crystal; space group; functional; remark; estimated E_gap [eV]
RbCrAs2O7; P2_1/c; ML-HSE06; -; 4.60
CuPt2GaO6; C2/m; ML-HSE06; -; 2.36
Hf9Ta2In2Ge2C2; P2_1/m; ML-HSE06; -; 0.00
Mg3Br2F4; Cm; ML-HSE06; -; 5.69
Ba12Sr4BiH4N3; I-4m2; ML-HSE06; -; 0.00
BeZnS2; I-42d; ML-HSE06; -; 4.16
CrIn15Sb8P8; C2; ML-HSE06; -; 0.14
Pr2NiCoO6; P2_1/c; ML-HSE06; 4f levels left out; 1.45
CdCa2Se2S; Cmc2_1; ML-HSE06; -; 3.16
TaP2Br4NCl8; C2/c; ML-G0W0 with spin-orbit coupling; -; 4.97
CsBa4Sn3O2F15; P-1; ML-HSE06; -; 4.36
calcium molybdate; I-4; ML-HSE06; -; 5.90
germanium(IV) sulfide; Ibam; ML-HSE06; -; 3.04
LaZn2PN4; I-42m; an ML model of an optimally tuned hybrid with spin-orbit coupling; -; 3.32
Ba2CsCuS2F2; P-4m2; ML-HSE06; -; 3.03
La2InMn; R-3m; ML-HSE06; -; 0.00
Cr2Te2ICl; P1; ML-HSE06; -; 0.49
SnN2F2; Pm-3m; ML-HSE06; -; 3.88
Rb2BaCd3SiP19; P-3; ML-HSE06; -; 0.12
CsCa2Cl5; P-1; ML-HSE06; -; 6.58
TlGa7Te4Se16; I-4; ML-DD-r²SCANH with spin-orbit coupling; -; 2.00
Mg2ZnHgTe3Se; P2_1; ML-DD-r²SCANH with spin-orbit coupling; -; 2.25
Ni5GeTe2; I4/mmm; ML-HSE06; -; 0.00
MgZn3Si4P8; P-1; ML-G0W0 with spin-orbit coupling; -; 2.16